Machine-learning estimates, not calculations

With surrogate r2SCAN+rVV10, we obtain for a cadmium oxide (100) [Fm$\bar{3}$m]/Ba$_{2}$ZnSb$_{2}$(010) [Ibam] junction an interfacial work of separation of 0.86 J/m2.

With surrogate r2SCAN+rVV10, we obtain for a cobalt(II,III) oxide (100) [Fd$\bar{3}$m]/VFeSb(100) [F$\bar{4}$3m] junction an interfacial work of separation of 3.87 J/m2.